compound	space group	system	theory	result
DyK₅Si₂Cl₂O₁₁	P4/nmm	(001) surface plane	ML-DFT (r2SCAN)	occupied surface-state energy referenced to the valence band top 0.178 eV
Bi₅ScO₈	R-3m	-	ML-r²SCAN+rVV10	net magnetic moment μ 0.000 μB per atom